Estimates, from a fitted model

Mn$_3$SiO$_5$ has an ML-estimated Young's modulus that is 127 gigapascals.
Ca$_3$CoN$_3$ has an ML-estimated Young's modulus that is 104 gigapascals.
Mn$_{0.29}$Ni$_{0.71}$ has an ML-estimated Young's modulus that is 210 gigapascals.
Ni$_4$Sb$_{5.32}$Sn$_{6.68}$ has an ML-estimated Young's modulus that is 104 gigapascals.